crystal & symmetry & theory & result \\
\hline
AlCd2LiS4 & P21 & ML-r2SCAN+rVV10 and r2SCAN & highest figure of merit for piezoelectric energy harvesting 1.8 GPa \\
Hg2CdNa2O4 & C2/m & ML-r2SCAN & VB1–VB2 splitting 0.31 eV \\